Estimates, from a fitted model

# ML-estimated atomic volume [Å³ per atom]; ML-estimated point of fusion [K]
Sr21H14Cl16O20: 17.48 1128
H6Eu2OsSBr2: 16.17 875
Rb1.54Cu0.42Ti7.58O16: 12.51 1736
YbHg7Pd3: 20.3 886
R-3m Li4TiGe2: 16.64 1097
Ca0.2Ba1.55La1.25Mg0.08Cu2.92O7.1: 13.33 1652
CsLiSi2H4O7: 12.15 870
EuFeNiF7: 12.84 1170
Hf2Ni3C4: 10.49 1899
Cs3PdCl5: 36.1 762
Ce2Se7Br2O17: 16.64 874
Na2LiVCo2O6: 11.65 1187
Rb9Mg6C8O24F5: 14.00 1134
Sr8Ti7HfO24: 12.06 2203
LaNiP: 19.24 1714
CaPCuS5H: 19.30 950